| formula | symmetry | case | method | remark | result |
|---|---|---|---|---|---|
| AuPb | P63/mmc | - | ML-r2SCAN | - | bulk modulus 74 GPa |
| InSb(100)/YN(100) stack | - | - | ML-r²SCAN+rVV10 with HSE06 band edges | - | valence offset (film less substrate) 1.1 eV |
| In0.75Ga0.25As/In0.4375Al0.5625As on InAs(001) | - | - | ML-HSE06 + SOC | this method failed a lab check | hole barrier from the first layer into the second 0.2 eV |
| amorphous W-Y-Ge-Ta-O (cation ratio W:Y:Ge:Ta = 43:38:12:7) | - | - | ML-r2SCAN | a learned potential made the glass | formation energy -2.7 eV/atom |
| amorphous Hf-Si-Ba-La-O (cation ratio Hf:Si:Ba:La = 40:34:22:4) | - | - | ML-r2SCAN | a learned potential made the glass | static dielectric constant 12 |
| CuIrS2 | P21/m | Cu and Ir on each other's sites, charge: 0 | ML-r2SCAN | - | energy to exchange two nearby atoms 2.0 eV |
| La6IrPd5 | C2/m | - | ML-r2SCAN | - | estimated band gap 0.0 eV |
| AgMnTa3O10 | P42nm | - | ML-r²SCAN+U | - | shear modulus 92 GPa |
| Mo alloyed with Li (T = 500 K) | - | - | ML-r2SCAN | - | free energy of segregation to grain boundaries -0.6 eV |
| Sc3AgC4 | Immm | - | ML-r2SCAN | - | plasma frequency 3.1 eV |
| Li3CuF6(0001) | R-3 | from the bulk band edges | ML-HSE06 | - | ionization potential 10.3 eV |
| HgAs2S4 | P1 | - | ML-r2SCAN | without LO-TO splitting | highest zone-center phonon 400 cm-1 |